Task: estimate the ML-r²SCAN+rVV10 result for orthorhombic Bi2SrTe4 (space group #63).
Answer: effective mass of electrons 0.206 mₑ

Task: estimate the ML-r²SCAN+U result for orthorhombic Cd3Mn8BaAs8O36 (space group #35).
Answer: effective mass of electrons 2.40 mₑ

Task: estimate the ML-r2SCAN result for Ba9LaHf4PO21 (space group P-1).
Answer: effective mass of electrons 1.07 mₑ

Task: estimate the ML-r2SCAN result for monoclinic TaMgSr2O5F (space group #8).
Answer: effective mass of electrons 1.34 mₑ